Surrogate-model predictions.

According to an ML model of an optimally tuned hybrid with spin-orbit coupling, SrBe2P11N15 in I4/mcm has a predicted energy gap of 5.2 eV.
According to ML-r2SCAN+rVV10, F-43m TiPtSn(100) on P42/mnm SnO2(100) (remark: this method failed a lab check) has an ideal work of separation (W<sub>sep</sub>) of 2.2 J/m².
At the ML-r2SCAN+rVV10 level, triclinic C<sub>7</sub>H<sub>9</sub>AgF<sub>4</sub>O<sub>4</sub>S<sub>2</sub> in P-1 shows a predicted energy gap of 3.2 eV.
According to ML-r2SCAN+rVV10, BeAl2In2As4S in P-1 has a ΔH<sub>f</sub> of -0.5 eV/atom.
At the ML-r2SCAN meta-GGA level, hexagonal Mn<sub>2</sub>AlTc<sub>3</sub>N<sub>3</sub> in P6<sub>3</sub>/mmc (remark: without LO-TO splitting) shows a highest Γ-point phonon frequency of 675 1/cm.
At the ML-r2SCAN meta-GGA level, Ti3Al on amorphous SiO2 (remark: a learned potential made the glass; this method failed a lab check) shows an effective work function of 3.9 eV.
At the ML-HSE06 hybrid DFT level, the (010) orthorhombic ordered Mg<sub>0.5</sub>Zn<sub>0.5</sub>F<sub>2</sub> surface in Cmc2<sub>1</sub> (from the bulk band edges) shows an IP of 10.1 eV.
According to ML-r2SCAN+rVV10, Cs6H3Br2I in C2/m has a ΔH<sub>f</sub> of -1.1 eV/atom.